Estimated by a model fitted to DFT

Ta3AlC2(0001) (P63/mmc)/PdSb2(111) (Pa-3)
functional: ML-r2SCAN+rVV10
work of interfacial separation: 3.3 J m⁻²

NaBr(100) (Fm-3m)/Ca2PI(10-14) (R-3m)
functional: ML-r2SCAN+rVV10
work of interfacial separation: 0.3 J m⁻²

Au(110) (Fm-3m)/SnF3(110) (Fm-3m)
functional: ML-r2SCAN+rVV10
remark: this method failed a lab check: work of separation
work of interfacial separation: 0.5 J m⁻²

Nb21S8(110) (I4/m)/AuZn(100) (Pm-3m)
functional: ML-r2SCAN+rVV10
work of interfacial separation: 3.7 J m⁻²

MoTe2(001) (P21/m)/Pd(111) (Fm-3m)
functional: ML-r2SCAN+rVV10
work of interfacial separation: 1.9 J m⁻²

Pbam Ru5Si3(010) on Fm-3m YP(100)
functional: ML-r2SCAN+rVV10
work of interfacial separation: 2.5 J m⁻²

Pd(111) (Fm-3m)/Co2AlSi2(11-20) (P-3m1)
functional: ML-r2SCAN+rVV10
work of interfacial separation: 4.1 J m⁻²

TiB2(0001) (P6/mmm)/CaTi2O4(010) (Cmcm)
functional: ML-r2SCAN+rVV10
work of interfacial separation: 4.3 J m⁻²

BeTe(100) (F-43m)/Ba2NF(10-14) (R-3m)
functional: ML-r2SCAN+rVV10
work of interfacial separation: 1.7 J m⁻²

Pt3Sn(111) bonded to MoC(10−10) (tungsten carbide structure)
functional: ML-r2SCAN+rVV10
remark: this method has passed no lab check, and failed one on pairs that react
work of separation (WoS): 3.2 J m⁻²

TiAlN2(001) (P4/mmm) [rock salt (100)]/Pt(110) (Fm-3m)
functional: ML-r2SCAN+rVV10
work of interfacial separation: 4 J m⁻²

PdS(001) (P42/m)/PbClF(001) (P4/nmm)
functional: ML-r2SCAN+rVV10
work of interfacial separation: 0.5 J m⁻²

ThRh3(110) (Pm-3m)/KH(110) (Fm-3m)
functional: ML-r2SCAN+rVV10
remark: this method failed a lab check: work of separation
work of interfacial separation: 1.7 J m⁻²

Zr2Si(001) (I4/mcm)/Ta2Se3(10-1) (P21/m)
functional: ML-r2SCAN+rVV10
work of interfacial separation: 2.1 J m⁻²

AlB2(10-12) (P6/mmm)/VB2(10-12) (P6/mmm)
functional: ML-r2SCAN+rVV10
work of interfacial separation: 4.6 J m⁻²

CoAl(100) (Pm-3m)/InP(110) (F-43m)
functional: ML-r2SCAN+rVV10
remark: this method failed a lab check: work of separation
work of interfacial separation: 3.8 J m⁻²

HfTe2(0001) (P-3m1)/Bi2O3(010) (P21/c)
functional: ML-r2SCAN+rVV10
remark: this method failed a lab check: work of separation
work of interfacial separation: 0.2 J m⁻²

TaN(10-11) (P-6m2)/TiS3(001) (P21/m)
functional: ML-r2SCAN+rVV10
remark: this method failed a lab check: work of separation
work of interfacial separation: 3.5 J m⁻²

Ti5Te4(110) (I4/m)/BaCu2S2(001) (Pnma)
functional: ML-r2SCAN+rVV10
remark: this method failed a lab check: work of separation
work of interfacial separation: 0.9 J m⁻²

C2/m TaSb2(001) on I4/mcm AgAuF4(112)
functional: ML-r2SCAN+rVV10
remark: this method failed a lab check: work of separation
work of interfacial separation: 4 J m⁻²

Cd(0001) (P63/mmc)/W(111) (Pm-3n)
functional: ML-r2SCAN+rVV10
work of interfacial separation: 2.9 J m⁻²

P63/mmc Co(10-10) on Pc Ag2ZnSiS4(010)
functional: ML-r2SCAN+rVV10
remark: this method failed a lab check: work of separation
work of interfacial separation: 1.6 J m⁻²

P4/mmm BaNb7O9(001) on Fm-3m HgF2(100)
functional: ML-r2SCAN+rVV10
remark: this method failed a lab check: work of separation
work of interfacial separation: 2 J m⁻²

NaH(100) (Fm-3m)/SrMg2Sb2(0001) (P-3m1)
functional: ML-r2SCAN+rVV10
work of interfacial separation: 0.6 J m⁻²